1. PbCoPuO6 [P-31c]: ML-r2SCAN+U K0 93 GPa
2. B24.8Zr15.8O40.4N19 glass: ML-r2SCAN with HSE06's shift (remark: a learned potential made the glass; this method failed a lab check) predicted Eg (Tauc) 3.91 eV
3. C:H glass (84 at.% C and 16 at.% H, 2.044 g/cm3): ML-r2SCAN+rVV10 (remark: a learned potential made the glass) formation energy E_f 0.42 eV atom⁻¹
4. Si24.2Al9.6Ca1.8O64.5 glass: ML-r2SCAN+rVV10 (remark: a learned potential made the glass) Young's modulus (Y) 75 GPa